Estimates, from a fitted model

Columns: ML-estimated atomic volume [Å³]; ML-estimated modulus of compression [gigapascals]; ML-estimated thermal conductivity [W m⁻¹ K⁻¹]; ML-estimated enthalpy of formation from the elements [eV per atom]
Cu2In2Sb3 (P21/c) | 23.7 59 8.6 -0.09
HoNi0.01Cu0.99Si | 18.12 98 14.0 -0.69
Ti3RhN | 13.42 202 15.1 -1.13
Tl0.95K0.05Cl | 30.3 21.9 0.460 -1.10
Ce2Li5H9Eu4O15 | 10.48 69 2.50 -2.36
K2NiGe2Se6 | 27.2 20.8 0.85 -0.70
CaTeMo4O16 | 14.64 54 1.92 -1.98
ErCuPd2 | 16.36 134 47.9 -0.75
K2O2Pt | 16.98 68 2.95 -1.27
SnI2O6H2 | 14.35 28.5 1.18 -0.85
TlNb4Cl11 | 22.9 32.3 1.61 -1.50
Rb5W4O14F | 16.88 44.7 1.10 -2.38
SrGa2P2H8O14 | 9.59 58 1.36 -1.95
CuBa3P2O9 | 14.92 74 2.41 -2.89
Fe4Bi3RhO12 | 12.97 100 2.46 -1.46
Fe2Te2H4C15O6 | 15.59 15.4 3.50 -0.18
YbHg3 | 23.5 53 24.6 -0.44
MnGe3H8N2O6 | 10.54 40.3 1.96 -1.06
Ba2Ga2SiO7 | 15.15 93 2.31 -2.93
SrTaSbO2 | 18.11 101 2.11 -2.31
P0.9Na0.1Pb | 25.7 46.0 4.00 -0.13
Ho2Be2SiS7 | 19.13 74 1.78 -1.60
Hf11Pb3N8 | 14.61 195 13.4 -1.47
CdMoH10C3Br2O2 | 12.20 14.2 1.37 -0.45